Estimates, from a fitted model

# ML-estimated band gap [eV]; ML-estimated bulk modulus [GPa]; ML-estimated Debye temperature Θ_D [K]; ML-estimated isotropic shear modulus [GPa]
Na₂Hg₃Sn₂Se₈ 1.81, 23, 137, 9.8
Zn4As2Br3 2.25, 33, 204, 16.9
K₇Se₄ 1.68, 21, 199, 10.0
NiCCl₃F₃ (No. 12) 4.27, 16, 242, 11.0
Pb₀.₄₂Sn₀.₅₈Te 0.08, 41, 186, 23.7
Rb0.1Ag0.9Pb2Br5 (C2/c) 2.73, 22, 124, 9.3
NaYTe₃.₂W₀.₈O₁₀ 3.58, 52, 288, 28.7
PbO₀.₉₄S₀.₀₆ 2.07, 23, 164, 16.5